Formula & Space group & System & Theory & Remark & (0/−) defect level above the top of the valence band [eV] \\
\hline
LaYTa₄Nb₂N₁₂ & Pc & Ta vacancy & ML-r²SCAN with HSE06 band edges & further charges may be stable & 1.2 \\
KAsS2 & Cc & F on S's site & ML-r²SCAN+rVV10 with HSE06 band edges & further charges may be stable & 1.6 \\
KLi₂BO₃ & Pnma & substitutional C on the O site & ML-r²SCAN with HSE06 band edges & further charges may be stable & 3.8 \\
Ac₃LaCe₉Y₃S₂₄ & P4 & substitutional N on the S site & ML-DD-RSH-CAM & further charges may be stable & 1.6 \\
CsK₂Ho(PO₄)₂ & P3̄m1 & substitutional N on the O site & ML-HSE & further charges may be stable; 4f levels left out & 2.7 \\
AlGa₂Te₃ & C2/m & substitutional Cr on the Te site & ML-r²SCAN+rVV10 with HSE06 band edges & further charges may be stable & 0.8 \\
K3Y3SnS8 & R-3m & S on Sn's site & ML-r²SCAN with HSE06 band edges & further charges may be stable & 1.6 \\
Rb3GePSe7 & P-1 & N on Se's site & ML-HSE & further charges may be stable & 1.0 \\